Learned estimates of DFT results for real and hypothetical materials (not first-principles results).

amorphous Sb38Sn26Se21Te15 was studied in ML-r2SCAN+rVV10 (remark: a learned potential made the glass), where its ΔE_form equals -0.07 eV/atom.

Within ML-r2SCAN+rVV10, amorphous 56Ta2O5-34Bi2O3-10Nb2O5 (mol%) (remark: a learned potential made the glass) is found to have a ΔE_form of -2.58 eV/atom.

a-Ta0.55Si0.35Sc0.1O0.89N0.89 was studied in ML-r2SCAN+rVV10 (remark: a learned potential made the glass), where its ΔE_form equals -2.11 eV/atom.

amorphous 59.1HfO2-27.3CaO-11.4Al2O3-2.3Lu2O3 (mol%) was studied in ML-r2SCAN+rVV10 (remark: a learned potential made the glass), where its ΔE_form equals -3.57 eV/atom.

a-Sb24Ge11Se65 was studied in ML-r2SCAN+rVV10 (remark: a learned potential made the glass), where its ΔE_form equals -0.18 eV/atom.

Within ML-r2SCAN+rVV10, a-Ta0.55Ge0.38Hf0.07O0.91N0.91 (remark: a learned potential made the glass) is found to have a ΔE_form of -1.77 eV/atom.

amorphous 83SnO2-11.7Ga2O3-5.3P2O5 (mol%) was studied in ML-r2SCAN+rVV10 (remark: a learned potential made the glass), where its ΔE_form equals -1.84 eV/atom.

Within ML-r2SCAN+rVV10, a-Hf0.7La0.3O1.255N0.396 (remark: a learned potential made the glass) is found to have a ΔE_form of -3.23 eV/atom.

amorphous 75.8SiO2-19.3Y2O3-5B2O3 (mol%) was studied in ML-r2SCAN+rVV10 (remark: a learned potential made the glass), where its ΔE_form equals -3.21 eV/atom.

amorphous 78.3ZrO2-15.9SiO2-5.8Nb2O5 (mol%) was studied in ML-r2SCAN+rVV10 (remark: a learned potential made the glass), where its ΔE_form equals -3.45 eV/atom.

P35Fe50Nb15 metallic glass was studied in ML-r2SCAN (remark: a learned potential made the glass), where its ΔE_form equals -0.31 eV/atom.

a-Si44Mo48N8 (2.371 g/cc) was studied in ML-r2SCAN+rVV10 (remark: a learned potential made the glass), where its ΔE_form equals -0.03 eV/atom.